Machine-learning estimates, not calculations

Task: estimate the ML-r2SCAN+rVV10 result for CaSO4(001) deposited on PbS(111).
Answer: work of separation 0.22 J/m^2

Q: What does ML-r2SCAN+rVV10 give for Nb3S4(11-20) deposited on PdGe(101)?
A: The work of separation is 1.4 J/m^2.

Q: What does ML-r2SCAN+rVV10 give for a Sn(100)/HfSi2(101) (C49 type) stack (remark: this method has passed no lab check, and failed one on pairs that react)?
A: The work of separation is 1.53 J/m^2.

Q: What does ML-r2SCAN+rVV10 give for a Zr(0001)/WO3(001) (monoclinic tungsten trioxide type) stack (remark: this method failed a lab check: a work of adhesion's change between two substrates)?
A: The work of separation is 3.44 J/m^2.

Q: What does ML-r2SCAN+rVV10 give for R-3 Ba2BiSbO6(01-12) on Pnnm RuAs2(101)?
A: The work of separation is 0.94 J/m^2.

Task: estimate the ML-r2SCAN+rVV10 result for ZrH2(101) deposited on ZrPtGe(001).
Answer: work of separation 2.59 J/m^2

Task: estimate the ML-r2SCAN+rVV10 result for LuPd(110) deposited on NaScO2(10-14) (remark: this method failed a lab check: work of separation).
Answer: work of separation 1.29 J/m^2

Task: estimate the ML-r2SCAN+rVV10 result for YGa2(11-20) deposited on TiH2(101).
Answer: work of separation 1.82 J/m^2

Q: What does ML-r2SCAN+rVV10 give for Mo5Ge3(110) deposited on ZnWO4(010) (remark: this method failed a lab check: work of separation)?
A: The work of separation is 1.24 J/m^2.

Q: What does ML-r2SCAN+rVV10 give for HfB2(11-20) deposited on CuAu3(100)?
A: The work of separation is 3.62 J/m^2.

Task: estimate the ML-r2SCAN+rVV10 result for I4/m Zr5Te4(100) on Pm-3m PbTiO3(110) (remark: this method failed a lab check: work of separation).
Answer: work of separation 1.25 J/m^2

Q: What does ML-r2SCAN+rVV10 give for P42/mnm CoGa3(001) on P4/mmm MnPt(001)?
A: The work of separation is 3.54 J/m^2.

Q: What does ML-r2SCAN+rVV10 give for TaSi2(0001) deposited on LaH2(111)?
A: The work of separation is 2.31 J/m^2.

Q: What does ML-r2SCAN+rVV10 give for Pmmn CuTe(001) on I4/mmm Pt2Si(112)?
A: The work of separation is 0.96 J/m^2.

Q: What does ML-r2SCAN+rVV10 give for a Ru(0001)/VN(110) (rock salt type) stack (remark: this method has passed no lab check, and failed one on pairs that react)?
A: The work of separation is 4.28 J/m^2.

Task: estimate the ML-r2SCAN+rVV10 result for a Be(0001)/SiO2(111) (α-cristobalite structure) stack (remark: this method failed a lab check: a work of adhesion's change between two substrates).
Answer: work of separation 0.52 J/m^2

Task: estimate the ML-r2SCAN+rVV10 result for a Zr(0001)/ZnO(11−20) (wurtzite type) stack (remark: this method failed a lab check: a work of adhesion's change between two substrates).
Answer: work of separation 3.85 J/m^2

Q: What does ML-r2SCAN+rVV10 give for In(001) deposited on Nb(111)?
A: The work of separation is 2.88 J/m^2.

Task: estimate the ML-r2SCAN+rVV10 result for P63/mmc Co(10-10) on Pm-3m SrHg(110).
Answer: work of separation 2.46 J/m^2

Q: What does ML-r2SCAN+rVV10 give for V3Ge(110) deposited on MoSi2(001)?
A: The work of separation is 4.79 J/m^2.

Q: What does ML-r2SCAN+rVV10 give for Im-3m W(110) on Fm-3m ErSb(100)?
A: The work of separation is 2.61 J/m^2.

Q: What does ML-r2SCAN+rVV10 give for a V(110)/Sc2Si2O7(110) (thortveitite type) stack (remark: this method failed a lab check: a work of adhesion's change between two substrates)?
A: The work of separation is 1.71 J/m^2.

Task: estimate the ML-r2SCAN+rVV10 result for P-6m2 WC(10-10) on P63/mmc Tc(0001).
Answer: work of separation 5.47 J/m^2

Task: estimate the ML-r2SCAN+rVV10 result for Pm-3m FeCo(110) on Fm-3m PtSn2(110).
Answer: work of separation 2.89 J/m^2

Task: estimate the ML-r2SCAN+rVV10 result for Ti3Se4(10-10) deposited on Ta3Al2C(110).
Answer: work of separation 2.21 J/m^2

Task: estimate the ML-r2SCAN+rVV10 result for Pt3Sn(111) on TeO2(101) (paratellurite structure) (remark: this method failed a lab check: a work of adhesion's change between two substrates).
Answer: work of separation 0.83 J/m^2

Task: estimate the ML-r2SCAN+rVV10 result for Ru5Si3(110) deposited on Pt2Si(112).
Answer: work of separation 4.14 J/m^2

Q: What does ML-r2SCAN+rVV10 give for Ac(111) deposited on ZrNi3(10-10)?
A: The work of separation is 3.14 J/m^2.

Q: What does ML-r2SCAN+rVV10 give for CsCl(110) deposited on CuInSe2(110)?
A: The work of separation is 0.36 J/m^2.

Q: What does ML-r2SCAN+rVV10 give for YRh2(100) deposited on MgI2(0001) (remark: this method failed a lab check: work of separation)?
A: The work of separation is 0.55 J/m^2.

Q: What does ML-r2SCAN+rVV10 give for YNiSb(100) deposited on ZnF2(110)?
A: The work of separation is 1.15 J/m^2.

Task: estimate the ML-r2SCAN+rVV10 result for I41md NbAs(001) on Pnma LaYO3(001) (remark: this method failed a lab check: work of separation).
Answer: work of separation 2.6 J/m^2